{"compound": "BaPbBr2F2", "space_group": "P4mm", "method": "ML-DFT (r2SCAN)", "theoretical minimum κ_L [W/m·K]": 0.426}
{"compound": "Hf4VC5", "space_group": "P-31m", "method": "ML-DFT (r2SCAN)", "remark": "probably metallic, and in good metals electrons carry most of the heat", "theoretical minimum κ_L [W/m·K]": 1.58}